Estimates, from a fitted model

Columns: ML-estimated band gap [electronvolts]; ML-estimated incompressibility [GPa]
Ba₃Bi₄S₉, 1.21 38
Gd2Pt1.8Pd0.2O7, 1.79 190
Ga0.94Al0.06N, 3.45 200
AgGa₀.₆Al₀.₄S₂, 2.95 68
CP, 2.00 110
RbCrN₂O₆, 2.99 30
InCuSe₁.₈S₀.₂, 0.98 58
Lu0.3Tb0.7NbO4, 4.61 170
Lu0.7Nd0.3VO4, 3.59 130
Al0.58Ga0.42As, 2.12 75
NaEuPSe₄, 2.01 25
Li₂CdSnTe₄ (space group Pmn2₁, No. 31), 1.21 28
GaSb₀.₄As₀.₆, 0.80 67
EuS₅SeY₂, 1.41 69
K₂VNaS₄, 2.22 20
TaOsO4, 0.87 270
Cu₀.₉₈C₀.₀₂O (space group C2/c, No. 15), 1.70 110
SnCeCuS₃, 1.36 53
Li7.85Cu0.15GeS6, 3.01 41
Gd₈CrS₁₃Cl, 1.90 77
MnZnS₂, 3.35 65
Ti₂ZnGa₂GeO₁₀, 3.51 160
Mn₀.₃₁TePb₀.₆₉, 0.50 36
Mg(LaS₂)₂, 2.87 67
CuIn₀.₈₁Al₀.₁₉Se₂, 1.21 58
Cs2KLaBr6, 5.32 14
Cs₂LuCuO₄, 1.73 49
SrFeTeO, 1.41 54
BaZrSe2.4S0.6, 1.38 60
Te₀.₂₅Li₀.₇₅, 2.84 26
PtS₀.₄Se₀.₆, 0.87 120
NaInW₂O₆ (space group Pbca, No. 61), 1.29 150